Neural-network predictions for possibly hypothetical materials.

Within ML-r²SCAN, monoclinic Ca10Zn6GeBi2O21 (P21/m) is found to have a C66 of 50.0 GPa. Within ML-r²SCAN, tetragonal Zr6AuMg (I4/mmm) is found to have a C66 of 42.1 GPa. Within ML-r²SCAN+rVV10, monoclinic Ti4CrTe8 (C2/m) is found to have a C66 of 32.1 GPa. Within ML-r²SCAN, tetragonal NbBe12 (I4/mmm) is found to have a C66 of 132.5 GPa. monoclinic Sr3Li2YbIn4 (C2/m) was studied in ML-r²SCAN, where its C66 equals 23.5 GPa. Within ML-r²SCAN+U, monoclinic Ag2FeF7 (C2/c) is found to have a C66 of 19.1 GPa. monoclinic Cu8AgPdRh3Au3 (Pc) was studied in ML-r²SCAN, where its C66 equals 64.5 GPa. Within ML-r²SCAN, orthorhombic Ta2Ni6WC12 (Pmn21) is found to have a C66 of 128.0 GPa. Ti3Mn6Ga2Fe3P6O40 (P-1) was studied in ML-r²SCAN+U, where its C66 equals 60.6 GPa. La2Al6FeSn3 (Cm) was studied in ML-r²SCAN, where its C66 equals 44.4 GPa. Within ML-r²SCAN+rVV10, orthorhombic Mg2HfSe4 (Cmmm) is found to have a C66 of 30.4 GPa. monoclinic Ca2Pt2ZnMg3 (Cm) was studied in ML-r²SCAN, where its C66 equals 26.4 GPa. Within ML-r²SCAN, tetragonal SrMnRhGe2 (I-4m2) is found to have a C66 of 50.5 GPa. Within ML-r²SCAN, orthorhombic BiCuPtS2 (Cmc21) is found to have a C66 of 31.6 GPa. Within ML-r²SCAN, orthorhombic CaZn3Al2 (Cmmm) is found to have a C66 of 40.9 GPa. tetragonal V3Cr2Rh (P4/mmm) was studied in ML-r²SCAN, where its C66 equals 68.8 GPa. Within ML-r²SCAN, tetragonal YCoNiSi2 (I-4m2) is found to have a C66 of 87.8 GPa. Ca2FBe3B4 (P-4m2) was studied in ML-r²SCAN, where its C66 equals 99.9 GPa. tetragonal CeMn4Mg8 (I4/mmm) was studied in ML-r²SCAN, where its C66 equals 25.2 GPa. Within ML-r²SCAN, monoclinic ErCo2Sn2 (P21/m) is found to have a C66 of 37.3 GPa. Within ML-r²SCAN+rVV10, orthorhombic NaLi3CaCd3Br12 (Pnma) is found to have a C66 of 11.1 GPa. orthorhombic Ba3Lu6Ag6Te13S2 (Pnma) was studied in ML-r²SCAN, where its C66 equals 26.3 GPa. Within ML-r²SCAN, monoclinic TmPtSi2 (Pm) is found to have a C66 of 63.4 GPa. monoclinic Na6La3Mg3Rh2Pb3 (P2/m) was studied in ML-r²SCAN, where its C66 equals 17.1 GPa. CaAs4 (P41212) was studied in ML-r²SCAN+rVV10, where its C66 equals 20.6 GPa. YAgMnS3 (Cmcm) was studied in ML-r²SCAN+rVV10, where its C66 equals 18.7 GPa. tetragonal CdRhN (P42/mmc) was studied in ML-r²SCAN, where its C66 equals 28.6 GPa. Within ML-r²SCAN, tetragonal MoNiAg2 (P4/nmm) is found to have a C66 of 37.1 GPa. monoclinic Ac3LaCe3Cr4GeF4 (P2/m) was studied in ML-r²SCAN, where its C66 equals 38.0 GPa. triclinic Ba12Sr3Ag (P1) was studied in ML-r²SCAN, where its C66 equals 6.6 GPa. orthorhombic AuMo5 (Cmmm) was studied in ML-r²SCAN, where its C66 equals 103.5 GPa. Within ML-r²SCAN, orthorhombic Sr3Al2Si3 (Pnma) is found to have a C66 of 37.7 GPa.